Machine-learning estimates for real and hypothetical materials:

monoclinic Au₈Ag₂Cu (C2/m) / ML-r2SCAN / unscreened plasma frequency: 7.6 eV
trigonal TaZr₆GeSe₈O₈ (P3̄m1) / ML-r2SCAN / unscreened plasma frequency: 1.6 eV
monoclinic AgCu₇In₅Cr₂Mn₄ (C2/m) / ML-r2SCAN / unscreened plasma frequency: 3.8 eV
rhombohedral Ru₃Ir₉CoSr₂Ba (R3̄m) / ML-r2SCAN / unscreened plasma frequency: 2.9 eV